Approximate values: calculated results with some random noise added.

In the approximate r²SCAN description of diffusion of O-site C via O vacancies in β-Ga2O3 (net charge 0), the highest TS energy among impurity hops is 1.70 eV.
Checked the approximate r²SCAN highest TS energy among impurity hops for diffusion of O-site Cl via O vacancies in zircon-type HfSiO4 (singly positive) (remark: At the highest saddle the closed shell isn't the lowest electronic state) and got about 3.54 eV.
Approximate r²SCAN highest TS energy among impurity hops for diffusion of O-site Cl via O vacancies in rutile SnO2 (singly positive) (remark: The lowest form has the vacancy as far from the guest as the definition allows, so they may repel, and be kept together only by the definition): 2.1 eV.
Approximate HSE06 highest TS energy among impurity hops for diffusion of In-site Ca via In vacancies in bixbyite In2O3 (net charge -4) (remark: The guest and the vacancy have formal charges of one sign, so they may repel, and be kept together only by the definition): 1.58 eV.
System: diffusion of F-site O via F vacancies in fluorite-type CaF2 (net charge 0); functional: approximate HSE06; highest TS energy among impurity hops: about 1.1 eV.
Method: approximate r²SCAN; property: highest TS energy among impurity hops; structure: diffusion of O-site N via O vacancies in bixbyite Sc2O3 (singly negative); value: 2.81 eV.
The short answer is that the approximate r²SCAN highest TS energy among impurity hops for diffusion of Co-site Al via Co vacancies in fluorite-type CoSi2 is 3.28 eV.
At the approximate HSE06 level, the highest TS energy among impurity hops for Al migration by the vacancy mechanism in ZnS (F-43m, zinc-blende, on Zn's site, paired with a vacancy of Zn, charge -1) is about 1.18 eV.
In the approximate HSE06 description of diffusion of Ga-site Be via Ga vacancies in zinc-blende GaAs (net charge -4) (remark: The guest and the vacancy have formal charges of one sign, so they may repel, and be kept together only by the definition), the highest TS energy among impurity hops is 2.38 eV.
With approximate HSE06, the highest TS energy among impurity hops for diffusion of Ga-site Ti via Ga vacancies in zinc-blende GaP (doubly negative) is 0.5 eV.
Approximate r²SCAN puts the highest TS energy among impurity hops for Cu migration by the vacancy mechanism in Mo (Im-3m, bcc, on Mo's site, paired with a vacancy of Mo) at about 0.72 eV.
For a system consisting of diffusion of Ti-site Cu via Ti vacancies in rock-salt TiN, the approximate r²SCAN highest TS energy among impurity hops is 0.6 eV.
Estimated highest TS energy among impurity hops for O migration by the vacancy mechanism in Si3N4 (P63/m, β-phase, on N's site, paired with a vacancy of N, charge +2) (remark: At the highest saddle the closed shell isn't the lowest electronic state) (approximate r²SCAN): about 4.9 eV.
The table lists the approximate HSE06 highest TS energy among impurity hops for diffusion of Zn-site Mg via Zn vacancies in wurtzite ZnO (doubly negative) as 0.88 eV.
The highest TS energy among impurity hops obtained with approximate r²SCAN for diffusion of Sn-site In via Sn vacancies in rutile SnO2 (net charge -5) (remark: r2SCAN's barrier changed by -0.46 eV from the smaller supercell to the larger, so it may not be converged in the cell's size; The guest and the vacancy have formal charges of one sign, so they may repel, and be kept together only by the definition) is 1.65 eV.
Note on diffusion of In-site Al via In vacancies in zinc-blende InP (triply negative): highest TS energy among impurity hops with approximate HSE06 is about 2.73 eV.
With the approximate HSE06 functional, the highest TS energy among impurity hops for diffusion of Si-site Ga via Si vacancies in 3C-SiC (doubly negative, unpaired electrons: 3) (remark: The lowest form has the vacancy as far from the guest as the definition allows, so they may repel, and be kept together only by the definition; If the spin changes on the way, to 1 unpaired electrons, the barrier in r2SCAN could be as low as 3.69 eV; If the spin changes on the way, to 1 unpaired electrons, the barrier in HSE06 could be as low as 3.60 eV) works out to about 3.21 eV.
